ML-r2SCAN+rVV10 gives Pnma Sr2Ge(100) on R-3 ZnPtF6(01-12) (remark: this method failed a lab check) a work of separation of 3.19 J/m².

ML-r2SCAN+rVV10 gives tetragonal SnO2(100) covered by tetragonal TaMoN(001) (remark: this method failed a lab check) a work of separation of 2.20 J/m².

ML-r2SCAN+rVV10 predicts that Pm-3m NiAl(110) on Fm-3m Li2Se(110) (remark: this method failed a lab check) has a work of separation of 0.76 J/m².

ML-r2SCAN+rVV10 gives Fddd RuGa2(001) on C2/m TiO(20-1) (remark: this method failed a lab check) a work of separation of 2.62 J/m².

ML-r2SCAN+rVV10 gives face-centered cubic Th(111) covered by tetragonal Ti5Te4(100) (remark: this method failed a lab check) a work of separation of 1.27 J/m².

ML-r2SCAN+rVV10 gives cubic Cs2PbCl6(100) covered by full-Heusler Co2FeAl(110) (remark: this method failed a lab check) a work of separation of 0.61 J/m².

ML-r2SCAN+rVV10 gives hexagonal GdInO3(10-10) covered by orthorhombic WTe2(001) (remark: this method failed a lab check) a work of separation of 0.44 J/m².

ML-r2SCAN+rVV10 predicts that orthorhombic RuAs2(001) covered by tetragonal ZnCN2(110) (remark: this method failed a lab check) has a work of separation of 0.86 J/m².

ML-r2SCAN+rVV10 gives trigonal MgBr2(0001) covered by tetragonal NbP(001) (remark: this method failed a lab check) a work of separation of 0.47 J/m².

ML-r2SCAN+rVV10 gives Immm Ti3B4(001) on Imma Zn2SnO4(010) [spinel (110)] (remark: this method failed a lab check) a work of separation of 3.91 J/m².

ML-r2SCAN+rVV10 gives t-ZrO2(001) covered by trirutile-type MgTa2O6(101), fit 2 (remark: this method failed a lab check) a work of separation of 1.68 J/m².

ML-r2SCAN+rVV10 gives P63/mmc Ti3AlC2(0001) on R-3 TiNb3O6(10-11) (remark: this method failed a lab check) a work of separation of 2.86 J/m².